ML-r²SCAN+rVV10 predicts that bilayer Ba2CoO2Br2 (remark: this method failed a lab check) has a work of separation of 0.339 J/m².
ML-r²SCAN+rVV10 predicts that bilayer ZrCl2 (remark: this method failed a lab check) has a work of separation of 0.251 J/m².
ML-r²SCAN+rVV10 predicts that the HgBr2 bilayer (remark: this method failed a lab check) has a work of separation of 0.234 J/m².
ML-r²SCAN+rVV10 predicts that bilayer CuTe2 (remark: this method failed a lab check) has a work of separation of 0.491 J/m².
ML-r²SCAN+rVV10 predicts that bilayer Nb2GeTe4 (remark: this method failed a lab check) has a work of separation of 0.328 J/m².
ML-r²SCAN+rVV10 gives the HfNI bilayer (remark: this method failed a lab check) a work of separation of 0.277 J/m².
ML-r²SCAN+rVV10 predicts that the FeBr2 bilayer (remark: this method failed a lab check) has a work of separation of 0.214 J/m².
ML-r²SCAN+rVV10 gives the Nb2PdSe6 bilayer (remark: this method failed a lab check) a work of separation of 0.355 J/m².
ML-r²SCAN+rVV10 gives the TaTe3 bilayer (remark: this method failed a lab check) a work of separation of 0.404 J/m².
ML-r²SCAN+rVV10 gives bilayer LiI2Br (remark: this method failed a lab check) a work of separation of 0.246 J/m².
ML-r²SCAN+rVV10 predicts that the VRuP4 bilayer (remark: this method failed a lab check) has a work of separation of 0.455 J/m².
ML-r²SCAN+rVV10 gives the Zr5As2Te4 bilayer (remark: this method failed a lab check) a work of separation of 0.382 J/m².